Estimates, from a fitted model

# ML-estimated bulk modulus [GPa]; ML-estimated highest optical phonon frequency [cm-1]; ML-estimated formation enthalpy [eV/atom]; ML-estimated Young's modulus [GPa]
CaBa2V2O8 is 76, 905, -3.08, 93
Ce2Mg8Ir is 48.5, 277, -0.24, 67
MoSO4 is 26.9, 1062, -1.56, 47.8
P63/mmc Cs3Co2F9 is 20.0, 563, -2.63, 25.0
Zn(BF4)2 is 19.8, 1097, -2.96, 38.3
Al0.56Fe0.44O2H is 142, 1988, -2.07, 213
V5N6 is 265, 614, -1.07, 400
LiFe0.88Bi0.12O2 is 132, 666, -1.92, 159
Fe2Nd4O9 is 139, 664, -3.09, 151
Ba2CuMn(As2Se7)2 is 27.0, 320, -0.57, 33.4
Ni0.03Zn1.89Ti1.04O4 is 167, 733, -2.47, 174
Fe0.9Sn0.1 is 130, 305, 0.00, 172
Sr13Co6As12H8 is 44.8, 1143, -0.82, 68
HfOs4P12 is 202, 520, -0.61, 275
Co2SiH2O5 is 87, 2452, -1.80, 101
EuMnH9 is 29.9, 2136, -0.20, 54
Cmc21 Be2ZnAs2 is 77, 513, -0.29, 122
tetragonal NiH2 (P4_2/mnm) is 143, 1251, 0.00, 156
P4/mbm Sc2CoP2Rh5 is 203, 382, -0.98, 216
Al3Ir is 150, 429, -0.70, 188
Ca8Re2W3O24 is 101, 963, -2.72, 126
NiH2SeO5 is 54, 2303, -1.04, 76
CdZrF6 is 21.6, 632, -3.42, 44.2
NaGe2PO6 is 61, 1097, -2.12, 83
Ba2SiB2O7 is 99, 1259, -3.20, 126
CePt2Ga2 is 122, 219, -0.95, 90
Fe2SO6 is 93, 1227, -1.61, 126
InSe2 is 32.2, 244, -0.47, 40.0
LiTiSi2Cl6 is 18.1, 540, -1.53, 25.2
Eu2SiSe4 is 40.0, 377, -1.61, 50
Ho4Cr2CS7 is 82, 579, -1.70, 102
YbCrWO6 is 170, 852, -2.77, 218